HfPt₃/InP(001) stack / ML-r²SCAN / interface energy: 1.02 J/m²
ZrZn on AlAs(001) / ML-r²SCAN / interface energy: 0.26 J/m²